Q: What does ML-r2SCAN meta-GGA give for a tetragonal Pt27Cu5(1 0 5) slab (P4/mmm)?
A: The surface formation energy is 1.75 J/m².

Q: What does ML-r2SCAN+rVV10 give for amorphous C87H7Si6 at 2.959 g/cm³ (remark: a learned potential made the glass)?
A: The energy of formation is 0.57 eV per atom.

Q: What does ML-HSE06 hybrid DFT give for a Sm atom occupying a Zn lattice site (Sm_Zn) in tetragonal zinc tin nitride (I-42d) (remark: further charges may be stable; 4f levels left out)?
A: The (0/−) defect level above the top of the valence band is 1.62 eV.

Q: What does ML-r2SCAN meta-GGA give for a neutral N vacancy in Sc7Sn2N6 (P63/mmc) (N-rich)?
A: The formation energy is 4.31 eV.

Task: estimate the ML-r2SCAN meta-GGA result for tetragonal Pt6GaCu (I4/mmm).
Answer: compression modulus 241 GPa

Q: What does ML-r2SCAN+rVV10 give for Fm-3m CaF2(111) deposited on P42/mnm IrO2(101) (remark: this method failed a lab check)?
A: The work of separation per unit area is 1.27 J/m².

Q: What does an ML model of a dielectric-dependent hybrid + SOC give for an Y0.5Bi0.5Ga0.25Lu0.75O3/SrSnO3 heterostructure (substrate: NaSbO3(001)) (remark: this method failed a lab check)?
A: The electron barrier from the first layer into the second layer is -1.28 eV.

Task: estimate the ML-r2SCAN+rVV10 result for two-layer CaZrBr6 (remark: this method failed a lab check).
Answer: separation energy per unit area 0.205 J/m²

Task: estimate the ML-r2SCAN meta-GGA result for a tetragonal Ba2CaP11H9(1 0 0) slab (I4122).
Answer: surface formation energy 0.25 J/m²

Task: estimate the ML-HSE06 + SOC result for InAs/Al0.5625Ga0.4375As on GaAs(001) (remark: this method failed a lab check).
Answer: electron barrier from the first layer into the second layer 0.99 eV

Task: estimate the ML-r2SCAN+rVV10 result for trigonal C7H7MnN7O (P3221).
Answer: CBM effective mass 9.9 mₑ

Task: estimate the ML-r2SCAN meta-GGA result for SrMg8Hg3S12 (P1).
Answer: CBM effective mass 0.31 mₑ

Task: estimate the ML-r2SCAN with HSE06 band edges result for an Al atom occupying a Zn lattice site (Al_Zn) in hexagonal Ca2CuZn2P3 (P63/mmc) (growth conditions giving the lowest defect formation energy) (remark: further charges may be stable).
Answer: formation energy (EF = Eg/2) 0.59 eV

Task: estimate the ML-r2SCAN+U result for tetragonal CaYCu16Bi9SeO38 (P-42m).
Answer: estimated bandgap energy 0.17 eV

Task: estimate the ML-r2SCAN with HSE06's shift result for a-As5Ba28Ge54Te13 (remark: a learned potential made the glass; this method failed a lab check).
Answer: estimated Tauc gap 1.15 eV

Task: estimate the ML-r2SCAN, quasi-harmonic to first order result for rhombohedral Pt4Al3 (R-3m).
Answer: mean linear thermal expansion coefficient at 300 K from r2SCAN 10.0 ppm/K